Predictions of a model fitted to DFT for materials that may not exist (not simulated directly):

We ran ML-r²SCAN on the (100) surface of PtScTe2 (space group P-4m2) and found that its surface energy is 0.3 J/m2.
When amorphous Al66La22Ti12 oxide is calculated with ML-r²SCAN (remark: a learned potential made the glass), the static dielectric constant is 14.